Surrogate-model predictions

Cu(111) (Fm-3m) on NiSb(0001) (P6_3/mmc) | surrogate r²SCAN+rVV10 | work per unit area to separate the interface into two free surfaces 3.02 J m⁻²
P-3m1 Mg3Sb2(10-11) on Cmcm AgCuS(100) | surrogate r²SCAN+rVV10 | work per unit area to separate the interface into two free surfaces 0.64 J m⁻²
Ba2Nb5O9(001) (P4/mmm) on CdSnAs2(100) (I-42d) | surrogate r²SCAN+rVV10 (remark: this method failed a lab check: work of separation) | work per unit area to separate the interface into two free surfaces 0.77 J m⁻²
Pnnm CrB4(101) on Pm-3m BaMoO3(110) | surrogate r²SCAN+rVV10 | work per unit area to separate the interface into two free surfaces 1.9 J m⁻²
V2B3(010) (Cmcm) on IrO2(110) (P4_2/mnm) | surrogate r²SCAN+rVV10 | work per unit area to separate the interface into two free surfaces 4.46 J m⁻²
AlTaO4(010) (Pbcn) on CsCuO(110) (Cmcm) | surrogate r²SCAN+rVV10 | work per unit area to separate the interface into two free surfaces 0.48 J m⁻²
R-3m KSmS2(10-11) on C2/m As2Te3(001) | surrogate r²SCAN+rVV10 | work per unit area to separate the interface into two free surfaces 0.35 J m⁻²
Nb2Se3(10-1) (P2_1/m) on CaCrO4(101) (I4_1/amd) | surrogate r²SCAN+rVV10 (remark: this method failed a lab check: work of separation) | work per unit area to separate the interface into two free surfaces 0.53 J m⁻²
P63/mmc Ti2AlC(0001) on P42/nmc ZrO2(101) | surrogate r²SCAN+rVV10 (remark: this method failed a lab check: work of separation) | work per unit area to separate the interface into two free surfaces 2.52 J m⁻²
Fm-3m ZrB12(111) on P4/mmm CuAu(110) | surrogate r²SCAN+rVV10 | work per unit area to separate the interface into two free surfaces 3.25 J m⁻²
I4/mmm HfH2(112) on Fm-3m Rh(111) | surrogate r²SCAN+rVV10 | work per unit area to separate the interface into two free surfaces 3.98 J m⁻²
MoTe2(0001) (P6_3/mmc) on Cu2HgSiTe4(001) (I-42m) | surrogate r²SCAN+rVV10 | work per unit area to separate the interface into two free surfaces 0.34 J m⁻²
Sn(110) (I4_1/amd) on NbGe2(0001) (P6_222) | surrogate r²SCAN+rVV10 | work per unit area to separate the interface into two free surfaces 1.86 J m⁻²
P63/mmc Tb(0001) on Fm-3m ZrN(100) | surrogate r²SCAN+rVV10 | work per unit area to separate the interface into two free surfaces 2.38 J m⁻²
NbC(100) (Fm-3m) on ThRh3(110) (Pm-3m) | surrogate r²SCAN+rVV10 | work per unit area to separate the interface into two free surfaces 3.44 J m⁻²
ZnAl2S4(100) (Fd-3m) on Rb2SnCl6(100) (Fm-3m) | surrogate r²SCAN+rVV10 | work per unit area to separate the interface into two free surfaces 0.25 J m⁻²
LaGaO3(100) (Pnma) on KPrO2(10-14) (R-3m) | surrogate r²SCAN+rVV10 | work per unit area to separate the interface into two free surfaces 0.92 J m⁻²
Ce(111)–Zr-terminated ZrB2(0001) interface | surrogate r²SCAN+rVV10 (remark: this method has passed no lab check, and failed one on pairs that react) | reversible work per unit area to separate the interface into two free surfaces 2.96 J m⁻²
P21/c SrNb2O6(101) on F-43m BAs(111)B | surrogate r²SCAN+rVV10 | work per unit area to separate the interface into two free surfaces 0.86 J m⁻²
Pbam Ru5Si3(100) on R-3m CaGa2As2(10-14) | surrogate r²SCAN+rVV10 (remark: this method failed a lab check: work of separation) | work per unit area to separate the interface into two free surfaces 2.52 J m⁻²
WSi2(110) (I4/mmm) on SrZnF4(001) (I4_1/a) | surrogate r²SCAN+rVV10 (remark: this method failed a lab check: work of separation) | work per unit area to separate the interface into two free surfaces 1.1 J m⁻²
HoMg(100) (Pm-3m) on Al(100) (Fm-3m) | surrogate r²SCAN+rVV10 | work per unit area to separate the interface into two free surfaces 2.42 J m⁻²
BaNb7O9(001) (P4/mmm) on C(111) (Fd-3m) | surrogate r²SCAN+rVV10 (remark: this method failed a lab check: work of separation) | work per unit area to separate the interface into two free surfaces 2.96 J m⁻²
HfS3(001) (P2_1/m) on MgTiO3(01-12) (R-3) | surrogate r²SCAN+rVV10 | work per unit area to separate the interface into two free surfaces 0.39 J m⁻²